Output of a DFT surrogate:

Calculations on the (001) surface of Sn(TeO3)2 (P21/c) (from the bulk band edges) with ML-HSE06 yield an ionization potential of 7.5 eV.